Throughout this document, values are a machine-learned model's estimates of what the named functional would produce, not calculations or measurements. Some random noise has been added.

Turning to SixGe1−xO2 (x = 0.9) on Si (100) with one boron atom in an interstitial position at the interface (remark: an idealized interface; a learned potential made the glass), the ML-r2SCAN meta-GGA segregation energy (negative when the best interface site is more stable than a site inside the semiconductor) amounts to about -2.51 eV.
Question: For the Er (hcp)/Si (111) heterointerface hosting a substitutional magnesium atom (remark: an idealized interface), what is the segregation energy (dopant energy at the best interface site minus that inside the semiconductor) in ML-r2SCAN meta-GGA? Answer: -2.04 eV.
ML-r2SCAN meta-GGA puts the interfacial segregation energy (energy at the preferred interface site, taking the semiconductor interior as zero) for the sulfur interstitial at the interface of Ge (100) with an overlayer of Zr0.8Sc0.2O1.9 (remark: an idealized interface; a learned potential made the glass) at -1.69 eV.
When the gold interstitial at the interface that Si (111) forms with V3Sn (remark: an idealized interface) is treated with ML-r2SCAN meta-GGA, the bulk-to-interface transfer energy (dopant energy at the best interface site minus that in the semiconductor) is -2.50 eV.
Within ML-r2SCAN meta-GGA, the solute segregation energy (energy with the dopant at its preferred interface site less that with it in the semiconductor) for beryllium on the Si sublattice at the buried interface of WC-covered Si (100) (remark: an idealized interface) comes to -2.6 eV.
